Br3HI4K8 (space group R-3m, no. 166) by ML-r2SCAN+rVV10 → effective mass of electrons 0.62 m_e
face-centered cubic magnesium metal, Si at infinite dilution by ML-DFT (r2SCAN) → solution energy relative to the elemental solute 0.09 eV
largely disordered Pt3Zr on amorphous ZrO2 with 7 O/nm² between them by ML-DFT (r2SCAN) (remark: a learned potential made the glass) → work per unit area to separate the interface without relaxation 3.93 J/m2
amorphous Ge15As9Te76 by ML-r2SCAN+rVV10 (remark: a learned potential made the glass) → energy of formation from the elements 0.09 eV per atom
PbZr0.75Hf0.25O3/Ba0.5Sr0.5TiO3 on CaZr0.5Hf0.5O3(001) by an ML model of a dielectric-dependent hybrid with spin–orbit coupling (remark: this method failed a lab check) → CBM of Ba0.5Sr0.5TiO3 relative to PbZr0.75Hf0.25O3 -0.46 eV
Sr2InGa (space group P4/mmm), (101) surface by ML-DFT (r2SCAN) → E_surf 0.65 J/m2
interface of Ge0.875Sn0.125 with Al0.25Ga0.75As0.5625Sb0.4375, pseudomorphic on GaAs(001) by ML-HSE06 with spin–orbit coupling (remark: this method failed a lab check) → CBM of Al0.25Ga0.75As0.5625Sb0.4375 relative to Ge0.875Sn0.125 0.37 eV
B6BiMg5 (space group Immm, no. 71) by ML-DFT (r2SCAN) → bare plasma frequency ωpl 5.03 eV
BiHfNdO7Zr (space group C2/m, no. 12) by ML-r2SCANh (remark: without LO-TO splitting) → highest optical phonon frequency at Γ 747 1/cm
AsPSr3 (space group P2_1/c, no. 14) by ML-hybrid DFT (HSE06) → high-frequency dielectric constant 7.24
Br24I8Mg7SnTl16 (space group Cm, no. 8) by ML-HSEsol → estimated electronic band gap 2.98 eV
crystalline Hf3Lu on amorphous ZrO2 by ML-DFT (r2SCAN) (remark: a learned potential made the glass; this method failed a lab check) → effective work function (EWF) 3.53 eV
interface of Al0.1875Ga0.8125N with In0.375Al0.625N, pseudomorphic on Al0.1875Ga0.8125N(0001) by ML-HSE06 with spin–orbit coupling (remark: this method failed a lab check) → VBM of Al0.1875Ga0.8125N relative to In0.375Al0.625N -0.21 eV
AlTa/a-SiO2 gate stack by ML-DFT (r2SCAN) (remark: a learned potential made the glass; this method failed a lab check) → effective work function (EWF) 4.01 eV
CrF12Sn2Zn2 (space group Cc, no. 9), for T = 300 K by ML-r2SCAN+U → kL (no isotope scattering) 0.94 W m⁻¹ K⁻¹
Al3CaF12NO2 (space group Cmcm, no. 63) by ML-r2SCAN+rVV10 → effective mass of a hole (m*h) 12.7 m_e